Machine-learning estimates.

C5H12ClRh in P2_1/c by ML-r2SCAN meta-GGA => r2SCAN band gap before spin-orbit correction 3.2 eV
Na6H4O in Cmcm by ML-r2SCAN meta-GGA => r2SCAN band gap before spin-orbit correction 3.4 eV
CaSe3Ti4O12 in Im-3 by ML-r2SCAN meta-GGA => r2SCAN band gap before spin-orbit correction 1.2 eV
ZrSeS4 in C2/m by ML-r2SCAN meta-GGA => r2SCAN band gap before spin-orbit correction 1.1 eV
ordered Ga0.5Al0.5S2 in Pm-3n by ML-r2SCAN meta-GGA => r2SCAN band gap before spin-orbit correction 1.3 eV
CaKF3 in P2_1/m by ML-r2SCAN meta-GGA => r2SCAN band gap before spin-orbit correction 7.1 eV
Sr2Ba2P2O9 in P3 by ML-r2SCAN meta-GGA => r2SCAN band gap before spin-orbit correction 5.5 eV
Zn3CdSe4 in P-43m by ML-r2SCAN meta-GGA => r2SCAN band gap before spin-orbit correction 1.6 eV